Estimates for ideal, clean interfaces

Within ML-predicted r²SCAN+rVV10, Fm-3m TbAs(100) on P-43m Cu3TaTe4(100) (remark: this method failed a lab check: work of separation) is found to have a work of interfacial separation of 0.85 J/m^2.
Ga2O3(01-12) [R-3c] deposited on HfS3(001) [P21/m] was studied in ML-predicted r²SCAN+rVV10, where its work of interfacial separation equals 0.38 J/m^2.
Within ML-predicted r²SCAN+rVV10, MgGeP2(001) [I-42d] deposited on Bi2OS2(001) [P4/nmm] is found to have a work of interfacial separation of 0.59 J/m^2.
Within ML-predicted r²SCAN+rVV10, Rh(110) [Fm-3m] deposited on MnIr(112) [P4/mmm] is found to have a work of interfacial separation of 5.77 J/m^2.
MoO2(100) [P42/mnm] deposited on Li2O(111) [Fm-3m] was studied in ML-predicted r²SCAN+rVV10 (remark: this method failed a lab check: work of separation), where its work of interfacial separation equals 0.51 J/m^2.
ScSi(010) [Cmcm] deposited on CdS(11-20) [P63mc] was studied in ML-predicted r²SCAN+rVV10 (remark: this method failed a lab check: work of separation), where its work of interfacial separation equals 1.14 J/m^2.
Cu(100) [Fm-3m] deposited on Cu2SiS3(010) [Cc] was studied in ML-predicted r²SCAN+rVV10 (remark: this method failed a lab check: work of separation), where its work of interfacial separation equals 1.55 J/m^2.
HfS2(0001) [P-3m1] deposited on CaMg2N2(0001) [P-3m1] was studied in ML-predicted r²SCAN+rVV10, where its work of interfacial separation equals 0.84 J/m^2.
P6/mmm MgB2(10-11) on P-3m1 Ag2F(01-11) was studied in ML-predicted r²SCAN+rVV10, where its work of interfacial separation equals 2.16 J/m^2.
Pd3Sn(100) [Pm-3m] deposited on YbSi2(11-20) [P6/mmm] was studied in ML-predicted r²SCAN+rVV10, where its work of interfacial separation equals 3.35 J/m^2.
Within ML-predicted r²SCAN+rVV10, KO(010) [Cmce] deposited on CuAlO2(10-10) [P63/mmc] is found to have a work of interfacial separation of 0.45 J/m^2.
TaP(103) [I41md] deposited on ZrC(100) [Fm-3m] was studied in ML-predicted r²SCAN+rVV10, where its work of interfacial separation equals 1.87 J/m^2.